A fitted model's guesses for known or invented materials:

We ran ML-DFT-r2SCAN on tetragonal KAuZn3 [No. 107] and found that its product of electrical resistivity ρ and carrier mean free path λ is 13.4 ×10⁻¹⁶ Ω m².